Learned estimates of DFT results for known or invented materials:

SiO2(100) [P41212]/orthorhombic In4Te3(010) stack | ML-r2SCAN+rVV10 | dipole potential step across the interface: 1.7 eV
orthorhombic GeAsSe(001)/rhombohedral KHoS2(0001) stack | ML-r2SCAN+rVV10 | dipole potential step across the interface: 2.3 eV